Surrogate-model predictions

When Pd₃S(111) (Cmcm) grown on BaNb₄O₆(001) (P4/mmm) is calculated with ML-predicted r2SCAN+rVV10, the ideal work of separation is 1.5 J/m².
We ran ML-predicted r2SCAN+rVV10 on PbS(100) (Fm-3m) grown on TiCoSb(110) (F-43m) and found that its ideal work of separation is 1.47 J/m².
We ran ML-predicted r2SCAN+rVV10 on PtSn₂(110) (Fm-3m) grown on Cu₃Au(111) (Pm-3m) and found that its ideal work of separation is 2.05 J/m².
When Cs₂GeF₆(111) (Fm-3m) grown on BP(111)B (F-43m) is calculated with ML-predicted r2SCAN+rVV10, the ideal work of separation is 0.22 J/m².
When Ni(001) on GaN(11−20) (wurtzite structure) is calculated with ML-predicted r2SCAN+rVV10 (remark: this method failed its lab check), the ideal work of separation is 2.69 J/m².
We ran ML-predicted r2SCAN+rVV10 on Fe(110) (Im-3m) grown on As₂Te₃(100) (C2/m) (remark: this method failed a lab check: work of separation) and found that its ideal work of separation is 2.35 J/m².
We ran ML-predicted r2SCAN+rVV10 on HfH₂(112) (I4/mmm) grown on V₃Sb(100) (Pm-3n) and found that its ideal work of separation is 3.53 J/m².
When Fm-3m YH2(110) on I-4 Ni3P(110) is calculated with ML-predicted r2SCAN+rVV10, the ideal work of separation is 2.11 J/m².
We ran ML-predicted r2SCAN+rVV10 on MgSe₂(110) (Pa-3) grown on ZrS₂(0001) (P-3m1) and found that its ideal work of separation is 0.23 J/m².
We ran ML-predicted r2SCAN+rVV10 on NiAl(110) on N-terminated Ti₃AlN(001) (remark: this method has passed no lab check, and failed one on pairs that react) and found that its ideal work of separation is 2.69 J/m².
We ran ML-predicted r2SCAN+rVV10 on Sc(0001) on WO₃(−101) (remark: this method failed a lab check: a work of adhesion's change between two substrates) and found that its ideal work of separation is 2.71 J/m².
When Ag(111) (Fm-3m) grown on MgAl₂O₄(111) (Fd-3m) is calculated with ML-predicted r2SCAN+rVV10 (remark: this method failed a lab check: work of separation), the ideal work of separation is 1.68 J/m².
We ran ML-predicted r2SCAN+rVV10 on LaS(100) (Fm-3m) grown on YPd₃(100) (Pm-3m) and found that its ideal work of separation is 2.59 J/m².
When TiSi(001) (Pnma) grown on HgCdTe₂(100) (P-4m2) [zincblende (110)] is calculated with ML-predicted r2SCAN+rVV10 (remark: this method failed a lab check: work of separation), the ideal work of separation is 1.26 J/m².
We ran ML-predicted r2SCAN+rVV10 on Al(001) on Ta₂C(0001) (remark: this method has passed no lab check, and failed one on pairs that react) and found that its ideal work of separation is 4.41 J/m².
When LaPt₂(111) (Fd-3m) grown on Ta₂C(01-11) (P-3m1) is calculated with ML-predicted r2SCAN+rVV10, the ideal work of separation is 2.98 J/m².
When P21212 Pd7Se4(110) on R-3m LiRhO2(0001) is calculated with ML-predicted r2SCAN+rVV10 (remark: this method failed a lab check: work of separation), the ideal work of separation is 0.91 J/m².
When P63mc ZnS(0001)A [4H polytype] on R-3 SbI3(0001) is calculated with ML-predicted r2SCAN+rVV10, the ideal work of separation is 0.51 J/m².
We ran ML-predicted r2SCAN+rVV10 on NbB₂(10-11) (P6/mmm) grown on Ta₂Si(211) (I4/mcm) and found that its ideal work of separation is 3.85 J/m².
When Rh(110) (Fm-3m) grown on SrCu₂O₂(101) (I4₁/amd) is calculated with ML-predicted r2SCAN+rVV10 (remark: this method failed a lab check: work of separation), the ideal work of separation is 1.61 J/m².
When ZrN(100) (Fm-3m) grown on HoAuSn(110) (F-43m) is calculated with ML-predicted r2SCAN+rVV10 (remark: this method failed a lab check: work of separation), the ideal work of separation is 1.87 J/m².
We ran ML-predicted r2SCAN+rVV10 on TiN(100) (Fm-3m) grown on Zr₃Al₃C₅(0001) (P6₃/mmc) and found that its ideal work of separation is 1.83 J/m².
We ran ML-predicted r2SCAN+rVV10 on Ta₂GaC(0001) (P6₃/mmc) grown on Nd₂O₂Te(103) (I4/mmm) (remark: this method failed a lab check: work of separation) and found that its ideal work of separation is 1.97 J/m².
We ran ML-predicted r2SCAN+rVV10 on La(111) on Mo2C(111) (ζ-Fe2N structure) (remark: this method has passed no lab check, and failed one on pairs that react) and found that its ideal work of separation is 3.05 J/m².
We ran ML-predicted r2SCAN+rVV10 on CoPt(101) (P4/mmm) grown on Nb₂Se₃(10-1) (P2₁/m) and found that its ideal work of separation is 1.33 J/m².
We ran ML-predicted r2SCAN+rVV10 on Pm-3m VRh3(100) on Pm-3m ZrRu(100) and found that its ideal work of separation is 4.81 J/m².
When BaSnO₃(100) (Pm-3m) grown on AgGaSe₂(101) (I-42d) is calculated with ML-predicted r2SCAN+rVV10, the ideal work of separation is 0.65 J/m².
We ran ML-predicted r2SCAN+rVV10 on Fe₃Al₂Si₄(021) (Cmcm) grown on MnIr(112) (P4/mmm) and found that its ideal work of separation is 4.07 J/m².
When P21212 Pd7Se4(100) on Pnma NiSi(001) is calculated with ML-predicted r2SCAN+rVV10, the ideal work of separation is 3.09 J/m².
When Ta(110) on TiSi-terminated Ti₅Si₃(10−11) is calculated with ML-predicted r2SCAN+rVV10 (remark: this method has passed no lab check, and failed one on pairs that react), the ideal work of separation is 4 J/m².
When MgCu₂(100) (Fd-3m) grown on RuIn₃(001) (P4₂/mnm) is calculated with ML-predicted r2SCAN+rVV10 (remark: this method failed a lab check: work of separation), the ideal work of separation is 2.34 J/m².
We ran ML-predicted r2SCAN+rVV10 on Cu(111) (Fm-3m) grown on TiAl₃(001) (I4/mmm) and found that its ideal work of separation is 3.48 J/m².